Estimates, from a fitted model

# ML-estimated thermal conductivity k [W/(m K)]; ML-estimated Debye temperature θ_D [K]; ML-estimated formation enthalpy [eV/atom]
PH7C2O2 1.93, 306, -0.53
SrCuSiO4 3.22, 436, -2.63
LuHS2 3.64, 228, -1.49
NbMoSn 6.8, 351, -0.16
CoNaS2 4.64, 374, -0.83
PdNa2Se2 1.55, 207, -0.88
NiKP 14.9, 269, -0.51
LiY0.86Lu0.14F4 4.71, 414, -4.06